ML-r2SCAN meta-GGA gives the (01-13) surface of TiV8W3 (P3m1) an E_surf of 3.14 J/m². ML-r2SCAN meta-GGA predicts that the Ru3Ca/hafnium oxide interface (remark: a learned potential made the glass; this method failed a lab check) has an EWF of 3.38 eV. ML-r²SCAN with HSE06 band edges gives hafnium digermanide on a 6H-SiC(0001) substrate (remark: this method failed a lab check) an electron Schottky barrier of 0.84 eV. ML-r²SCAN with HSE06 band edges predicts that the point defect As_O in NiGaBO4 (Cmcm) (remark: further charges may be stable) has a charge-state transition level (-/0) referenced to the VBM of 2.75 eV. ML-r²SCAN+rVV10 predicts that amorphous AgGeSbSe (atomic ratio Ag:Ge:Sb:Se = 45:10:21:24) (remark: a learned potential made the glass) has a modulus of elasticity of 39.4 GPa. ML-r2SCAN meta-GGA gives YCu3Si2Te6 (P-3c1) a shear elastic modulus of 19.8 GPa. ML-r²SCAN+rVV10 gives Co(NH3)3(CN)3 (R-3) a predicted band-gap energy of 4.18 eV. ML-r2SCAN meta-GGA predicts that ZnWSiN4 (R3) has a predicted band-gap energy of 2.80 eV. ML-r2SCAN meta-GGA predicts that the (104) surface of LaZr2Ir2 (I4/mmm) has an E_surf of 1.54 J/m². ML-r²SCAN+rVV10 predicts that trigonal lanthanum oxide (0001)/rhombohedral Ba3As2O8(01-15) (remark: this method failed a lab check) has an ideal work of separation of 1.13 J/m². ML-PBEsol + spin-orbit coupling gives Y2HfSc2TiN6 (Cmme) a ρ(300 K) of 18.6 micro-ohm cm. ML-r²SCAN+rVV10 predicts that single-layer hafnium disulfide contacted by chromium(110) has a rigid work of separation of 2.41 J/m². ML-r2SCAN meta-GGA gives TiAg4Pt3 (I4/mmm) a plasma frequency of 3.80 eV. ML-r2SCAN meta-GGA gives the (101) surface of Sc5Mn10In4Sn6 (I4/mmm) an E_surf of 1.08 J/m². ML-r²SCAN+rVV10 with HSE06 band edges gives the cubic barium oxide (100)/loellingite iron diarsenide (101) heterointerface, coincidence cell 2 a valence band offset of BaO with respect to FeAs2 of -1.34 eV. ML-RPBE gives the (10-1) surface of Sr2CaWO6 (P2_1/c) a RPBE adsorption energy of O of 1.62 eV.